# Estimates from a network trained on simulations for known or invented materials (not calculations)

[ML-r2SCAN+rVV10] amorphous Ge22Se72Te6 (remark: a learned potential made the glass): ΔE_f = -0.11 eV atom⁻¹
[ML-HSE06+SOC] In0.5625Al0.25Ga0.1875As/In0.375Al0.625As0.75Sb0.25 heterostructure (substrate: GaSb(001)) (remark: this method failed a lab check): valence band lineup (In0.5625Al0.25Ga0.1875As measured from In0.375Al0.625As0.75Sb0.25) = -0.04 eV
[ML-DFT (r2SCAN)] BiPoS (P213), (201) surface: E_vac − E_F = 4.44 eV
[ML-r2SCAN and r2SCAN+rVV10] SrSn(H2TaO2)6 (R-3): ε_∞ = 4.81
[ML-DFT (r2SCAN)] CuMg2WO6 (P1): effective mass of a hole (m*_h) = 7.4 m_0
[ML-r2SCAN with HSE06 band edges] Ti2N/Si(111), with Ba segregation (remark: this method failed a lab check): n-type Schottky barrier height = 0.32 eV
[ML-DFT (r2SCAN)] Ca (calcium) (Fm-3m, no. 225), dilute Mn impurity: ΔH_sol (elemental solute reference) = 0.74 eV
[ML-hybrid DFT (HSE06)] amorphous silicon aluminum magnesium oxide (Si0.72Al0.24Mg0.04O1.84) (remark: a learned potential made the glass): predicted band gap including tail states = 5.93 eV
[ML-r2SCAN with hybrid band edges] amorphous Pr0.7Hf0.3O1.65 on 4H-SiC (remark: a learned potential made the glass; this method failed a lab check; 4f levels left out): electron tunneling barrier = 0.20 eV
[ML-DFT (r2SCAN)] Ca2CoO4 (Pnma, no. 62): effective mass of a hole (m*_h) = 11.4 m_0
[ML-DFT (r2SCAN)] a-SiO2/a-HfO2 (oxide layer: 50% Dy + 50% Pa) (remark: a learned potential made the glass; this method failed a lab check; the HfO2 is largely crystalline): ΔV_th = -0.183 V
[ML-DFT (r2SCAN)] MgNb2O6 (P-31m), (0001) surface: valence band maximum below the vacuum level = 7.59 eV